Please note that all values here are machine-learned estimates of the indicated method's results, not actual calculations or measurements. Some random noise has been added.

The ML-estimated r2SCAN data give the interfacial segregation energy (energy at the preferred interface site, taking the semiconductor interior as zero) for a substitutional Sn atom at the buried interface of Pt2Si-covered SiGe(001) (remark: an idealized interface) as 0.3 eV.
Note on F at an interstitial site directly beside an extra Al atom between lattice sites in LaAlO3: binding energy (neutral pair relative to its separate neutral parts, positive if bound) with ML-estimated HSE06 is 4.86 eV.
The value we adopt for the ML-estimated HSE06 total association energy (energy released when the vacancy and all dopants come together, all species neutral) of a vacancy whose nearest neighbours include one B and three Sb in Si is 5.50 eV.
As for a vacancy decorated with four Bi on adjacent substitutional sites in Si (Fd-3m) with an extra H atom between lattice sites attached, the interstitial trapping energy (energy before capture minus energy after, neutral charge states throughout) with ML-estimated HSE06 comes out at 1.22 eV.
Estimated defect binding energy (pair and separate parts all uncharged, positive means bound) for the 1NN complex of the Hf vacancy with the Cd-on-Hf substitution in hafnon, HfSiO4 (ML-estimated HSE06): -0.52 eV.
For a film of Cu(111) on RhSi(001) (FeSi structure) with Al at 8.0 atoms per nm² at the interface (remark: not checked against measurements), the work of separation at the ML-estimated r2SCAN level of theory is 2.3 J/m².
When the nearest-neighbour pair of Se substituting for Te and Br at a site normally held by Te in zinc-blende ZnTe is treated with ML-estimated HSE06, the pair binding strength (energy by which the neutral pair lies below its separate neutral constituents) is 0.2 eV.
Density functional theory with ML-estimated HSE06 puts the neutral-state binding energy for B substituting for Ge and one Mn atom in place of a host Ge atom on neighbouring sites in SiGe, ordered as zinc blende (the real alloy is random) at 0.0 eV.
We consider a single Al atom replacing Si at the PdGe/Si(111) interface (remark: an idealized interface), for which the ML-estimated r2SCAN solute segregation energy (energy with the dopant at its preferred interface site less that with it in the semiconductor) is -1.6 eV.
